ML estimates for possibly hypothetical materials (not calculations):

When hexagonal Zr(10-10) on orthorhombic TlF(100) is calculated with ML-r²SCAN+rVV10 with HSE06 band edges (remark: this method failed a lab check), the Schottky barrier Φ_n is 0.62 eV.
We ran an ML model of a dielectric-dependent hybrid + SOC on the junction between PbSn0.5Ti0.5O3 and NaSbO3, pseudomorphic on Ca0.5Pb0.5Zr0.5Ge0.5O3(001) (remark: this method failed a lab check) and found that its conduction-band edge of NaSbO3 above that of PbSn0.5Ti0.5O3 is -1.66 eV.
When ZnO/GaAs on ZnO(0001) is calculated with ML-HSE06 + SOC (remark: this method failed a lab check), the conduction-band edge of GaAs above that of ZnO is 0.12 eV.
When the a-Si0.5Nd0.5O1.5N0.17/4H-SiC insulator-semiconductor interface is calculated with ML-r²SCAN with hybrid band edges (remark: a learned potential made the glass; this method failed a lab check; 4f levels left out), the conduction band offset (CBO, Si0.5Nd0.5O1.5N0.17 relative to 4H-SiC) is 1.53 eV.